# Learned estimates of DFT results

We ran ML-HSE06 on double perovskite RuNiY2O6 and found that its predicted least direct gap is 1.82 eV. When tetragonal CdBeCs6H10 (I4/mcm, no. 140) is calculated with ML-r2SCAN, the predicted least direct gap is 3.06 eV. When monoclinic PuNa2Br2F4 (C2/m, no. 12) is calculated with ML-r2SCAN+rVV10, the predicted least direct gap is 1.29 eV. We ran ML-HSE06 on cubic IrK3F6 (Fm-3m, no. 225) and found that its predicted least direct gap is 4.67 eV. We ran ML-r2SCAN on tetragonal ZnNd2RaO5 (I4/mcm, no. 140) (remark: 4f levels left out) and found that its predicted least direct gap is 3.80 eV. We ran ML-r2SCAN+rVV10 on tetragonal AuRb4OBr (I4mm, no. 107) and found that its predicted least direct gap is 0.80 eV. When triclinic Mo2BaO6 (P-1, no. 2) is calculated with ML-r2SCAN, the predicted least direct gap is 1.01 eV. When triclinic C10H8CuTi2O6V2 (P-1, no. 2) is calculated with ML-r2SCAN+rVV10, the predicted least direct gap is 0.94 eV. We ran ML-r2SCAN on K2LaIO6 (Fm-3m) and found that its predicted least direct gap is 3.56 eV. We ran ML-r2SCAN+rVV10 on monoclinic C3H18ClLaNO13V3 (Cc, no. 9) and found that its predicted least direct gap is 3.18 eV. We ran ML-r2SCAN on hexagonal AgIn5Hf2B8O24 (P6_3/m, no. 176) and found that its predicted least direct gap is 2.97 eV. When Sr4GeSI2 (P2/m) is calculated with ML-r2SCAN+rVV10, the predicted least direct gap is 0.34 eV. We ran ML-r2SCAN+rVV10 on rhombohedral Bi2Cu3K3 (R-3m, no. 166) and found that its predicted least direct gap is 1.30 eV. When triclinic ZnCa3Br8 (P1, no. 1) is calculated with ML-HSE06, the predicted least direct gap is 5.04 eV. We ran ML-HSE06 on TlUS3 (Pm-3m) and found that its predicted least direct gap is 1.54 eV. We ran ML-HSE06 on Na4ZrO4 (P21/c) and found that its predicted least direct gap is 4.52 eV. When CaPb2TeS2 (P-3m1) is calculated with ML-r2SCAN, the predicted least direct gap is 1.44 eV. When monoclinic RuGaAsO5 (P2/c, no. 13) is calculated with ML-r2SCAN+U, the predicted least direct gap is 1.05 eV. We ran ML-GW (G0W0 from r2SCAN) on hexagonal Mg2CaPN (P6_3/mmc, no. 194) and found that its predicted least direct gap is 3.21 eV. We ran ML-HSE06 on orthorhombic InO2H (Pmn2_1, no. 31) and found that its predicted least direct gap is 3.63 eV. When Ba2CaCoNb2F14 (C2/c) is calculated with ML-r2SCAN+U, the predicted least direct gap is 1.23 eV. We ran ML-r2SCAN+U+rVV10 on monoclinic V3CrZn4Mg24O32 (C2/m, no. 12) and found that its predicted least direct gap is 1.27 eV. We ran ML-r2SCAN on orthorhombic GaCoRaO4 (Imma, no. 74) and found that its predicted least direct gap is 1.27 eV. When monoclinic AuBaO2 (C2/m, no. 12) is calculated with ML-r2SCAN, the predicted least direct gap is 2.02 eV.